Predictions of a model fitted to DFT for known or invented materials (not calculations)

AuGeTe(010) slab (Pca2_1) by ML-r²SCAN+rVV10 => vacuum work function 4.87 eV